Al₃Cu₇Tb₂ (space group P2/m) was studied in ML-r2SCAN, where its reflectance (633 nm) equals 62.0 %.

CeH₂BrCl₂F₂ (space group P6̄m2) was studied in ML-r²SCAN+rVV10 shifted to the HSE06 gap, where its onset of direct absorption at 1 per μm equals 4.41 eV.

MgNi8Sb19Ag6Au2 (space group P-3m1) was studied in ML-r2SCAN, where its lead of parallel spins over the best other order equals 0 meV per magnetic atom.

Within ML-r2SCAN, Y₂FAu₆ (space group P4₂/mmc) is found to have a width of hyperbolic range of 0.000 eV.

Within ML-r²SCAN+rVV10, Y4N2Te2S (space group C2/m) is found to have a Young's modulus of 98 GPa.

Ta4Os2Al3C3 (space group C2/c) was studied in ML-r2SCAN, where its cohesive energy with spin-orbit coupling equals 7.02 eV/atom.

a film of Ag₃Sn on Cd₂SeTe(001) was studied in ML-r²SCAN with HSE06 band edges (remark: this method failed a lab check), where its hole barrier equals 1.01 eV.

Within ML-r²SCAN+U, KGe₂Co₃O₉ (space group P6₃/mmc) is found to have a highest phonon frequency of 869 cm-1.

Ga₄Ag₃CoSr₂ (space group P4̄m2) was studied in ML-r2SCAN, where its interband ε2 (1.25 eV) equals 32.1.

Within ML-r2SCAN, CuSiAsTe (space group P6/mmm) is found to have a resistivity times mean free path of 37.8 ×10⁻¹⁶ Ω m².

Within ML-r2SCAN, AuRu₅Fe₃Sc₉La (space group P3m1) is found to have a resistivity times mean free path of 28.3 ×10⁻¹⁶ Ω m².

Au₆PdGaTi₈Mg₈ (space group P4/mmm) was studied in ML-r2SCAN, where its estimated band gap with spin-orbit coupling equals 0.00 eV.

Within ML-r²SCAN+SOC, Ca₄Ba₂C₃N₆F₆ (space group C2/m) is found to have a conduction spin splitting coefficient α of 0.0000 eV Å.

MgSbPO₆ (space group P3̄1c) was studied in ML-r2SCAN, where its elastic constant (C13) equals 63 GPa.

Cr₅Ta₂Ti (space group Pbam) was studied in ML-r2SCAN, where its permittivity at 633 nm (ε2) equals 24.3.

Ti₁₁TaYNa₁₆O₃₄ (space group P3̄1c) was studied in ML-r²SCAN+U and HSE06, where its birefringence equals 0.209.